Surrogate-model predictions (not first-principles results):

PuRhGe2 (Immm) / ML-r2SCAN / magnetisation μ0M 0.000 T